Learned estimates of DFT results for real and hypothetical materials (not calculations).

When migration of the oxygen vacancy in IrSrO<sub>3</sub> [I422, No. 97] (path: the easiest) is calculated with ML-r2SCAN on a learned potential's paths, the migration barrier is 1.81 eV.
When migration of the gold vacancy in AuK<sub>2</sub>P [Cmcm, No. 63] (ion charge: 1, path: the easiest) is calculated with ML-r2SCAN+rVV10 on a learned potential's paths, the migration barrier is 1.13 eV.
When Sn migration by the vacancy mechanism in Na2Sr3CaSnBi2O10 [P-1] (charge: 2, path: the easiest) is calculated with ML-r2SCAN on a learned potential's paths, the migration barrier is 2.53 eV.
We ran ML-HSE06 on a learned potential's paths on migration of the tin vacancy in ordered Sn<sub>0.25</sub>Ge<sub>0.75</sub>S [P31m, No. 157] (ion charge: 1, path: the easiest) and found that its migration barrier is 0.93 eV.
When Al<sub>i</sub> migration in face-centered cubic aluminum (path: the easiest) is calculated with ML-r2SCAN on a learned potential's paths, the migration barrier is 0.14 eV.
When Zn migration by the vacancy mechanism in HfWZn2In [Amm2] (path: the easiest) is calculated with ML-r2SCAN on a learned potential's paths, the migration barrier is 0.76 eV.
When migration of the iron vacancy in WFe<sub>6</sub>O<sub>12</sub> [R-3, No. 148] (ion charge: 3, path: the easiest) is calculated with ML-HSE06 on a learned potential's paths, the migration barrier is 1.56 eV.
We ran ML-HSE06 on a learned potential's paths on migration of the indium vacancy in ordered In<sub>0.2</sub>Al<sub>0.8</sub>Sb [Imm2, No. 44] (ion charge: 3, path: the easiest) and found that its migration barrier is 1.51 eV.
When V migration by the vacancy mechanism in CdVO3 [Imma] (charge: 2, path: the easiest) is calculated with ML-HSE06 on a learned potential's paths, the migration barrier is 2.01 eV.
We ran ML-r2SCAN on a learned potential's paths on migration of the silicon vacancy in BaSi<sub>3</sub> [I4/mmm, No. 139] (path: the easiest) and found that its migration barrier is 0.75 eV.
We ran ML-r2SCAN on a learned potential's paths on migration of the zinc vacancy in Zn<sub>8</sub>O<sub>7</sub>S [F-43m, No. 216] (ion charge: 2, path: the easiest) and found that its migration barrier is 1.03 eV.
We ran ML-r2SCAN on a learned potential's paths on migration of the vanadium vacancy in AuV<sub>15</sub> [Pmmm, No. 47] (path: the easiest) and found that its migration barrier is 0.59 eV.